Estimated by a model fitted to DFT

ML-HSE06 gives Co interstitial migration in 3C-SiC (q = +1) a migration barrier of 2.8 eV.